Machine-learning estimates, not calculations

At the ML-HSE06 level, the Ti_Hf–Crᵢ pair in monoclinic hafnium dioxide (P2₁/c, no. 14) (remark: shallow levels aren't counted) shows a (4+/3+) defect level below the bottom of the conduction band of 4.44 eV. According to ML-HSE06, the C_O–Sr_Zr pair in ordered Hf₀.₅Zr₀.₅O₂ (Pc, no. 7) (chemically ordered alloy) (remark: shallow levels aren't counted) has a (4+/2+) defect level below the bottom of the conduction band of 2.72 eV. According to ML-HSE06, the v_O–Cuᵢ pair in α-aluminium oxide (remark: shallow levels aren't counted) has a (4+/3+) defect level below the bottom of the conduction band of 6.57 eV. At the estimated HSE06 level, the Ag_Si–F_Si pair in diamond cubic elemental silicon (Fd-3m, no. 227) (remark: shallow levels aren't counted) shows a (+/0) defect level below the bottom of the conduction band of 0.45 eV.